Machine-learning estimates, not calculations

I4/mmm Sr3Ti2O7(001) on P-3m1 SnSe2(0001)
functional: ML-estimated r²SCAN+rVV10
work of separation: 0.42 J/m²

Ba<sub>3</sub>As<sub>2</sub>O<sub>8</sub>(0001)/ZnGa<sub>2</sub>O<sub>4</sub>(111) interface
functional: ML-estimated r²SCAN+rVV10
work of separation: 1.89 J/m²

PtSe<sub>2</sub>(0001)/SnSe(100) (Pnma) interface
functional: ML-estimated r²SCAN+rVV10
remark: this method failed a lab check: work of separation
work of separation: 0.38 J/m²

Cr(100)/BaZnO<sub>2</sub>(10-10) interface
functional: ML-estimated r²SCAN+rVV10
remark: this method failed a lab check: work of separation
work of separation: 2.28 J/m²